Values estimated by a neural network for real and hypothetical materials (not simulated directly).

Formula; Space group; Theory; Elastic constant (C13) [GPa]
tetragonal Co4Ir3; I4/mmm; ML-r2SCAN meta-GGA; 193
orthorhombic Ho3Ir; Pnma; ML-r2SCAN meta-GGA; 53
rhombohedral CaHgSe2; R-3m; ML-r²SCAN+rVV10; 26
tetragonal Cu4Hf24Ni9S17Se12; P4mm; ML-r2SCAN meta-GGA; 57
Ti14NbCo10Pt3; C2/m; ML-r2SCAN meta-GGA; 117
tetragonal Bi7Ca16Ge7N9Rh; P4/mmm; ML-r2SCAN meta-GGA; 31
monoclinic AlBr4Cs; P21/c; ML-r²SCAN+rVV10; 7
Ba2Sc2Ge2O; I4/mmm; ML-r²SCAN+rVV10; 19
tetragonal Sc4Sn2Y; I4/mmm; ML-r2SCAN meta-GGA; 38
tetragonal HoInMg; I4/mmm; ML-r2SCAN meta-GGA; 31
orthorhombic Cu2GaPd; Pmmn; ML-r2SCAN meta-GGA; 121
Mo2OF3; Imma; ML-r²SCAN+U; 67
rhombohedral ordered CuGa0.25Al0.75; R-3m; ML-r2SCAN meta-GGA; 80
Zr2Nb; C2/m; ML-r2SCAN meta-GGA; 82
Ti2MnRh2MoGa2; P-4m2; ML-r2SCAN meta-GGA; 142
tetragonal RhSc; P4/mmm; ML-r2SCAN meta-GGA; 106
triclinic Ac4Dy2O21Si6; P-1; ML-r2SCAN meta-GGA; 74
trigonal AgLa2V2; P31m; ML-r2SCAN meta-GGA; 33
tetragonal CoLa27Ta4Zn7; P42/mcm; ML-r2SCAN meta-GGA; 26
hexagonal Hf5Y; P-62m; ML-r2SCAN meta-GGA; 51
orthorhombic Au3CuSn; Pmmn; ML-r2SCAN meta-GGA; 99
C13H9ClN2; P-1; ML-r²SCAN+rVV10; 9
orthorhombic La4PPd3; Pmm2; ML-r2SCAN meta-GGA; 56
tetragonal Ga8Rh4Sc; I4/mmm; ML-r2SCAN meta-GGA; 100
tetragonal AsCa4Ge; P4/mmm; ML-r2SCAN meta-GGA; 19
monoclinic CCs3S8V; Cm; ML-r2SCAN meta-GGA; 8
triclinic Mg2Se3Zn4; P-1; ML-r2SCAN meta-GGA; 32
tetragonal Rh2YZr2; I4/mmm; ML-r2SCAN meta-GGA; 101
monoclinic As2PSY4; P2/m; ML-r²SCAN+rVV10; 56
hexagonal Mg3RhY3Zn2; P-62m; ML-r2SCAN meta-GGA; 55
CaNiCuAs2; I-4m2; ML-r2SCAN meta-GGA; 68
orthorhombic Fe4Pt5Rh; Pmmm; ML-r2SCAN meta-GGA; 168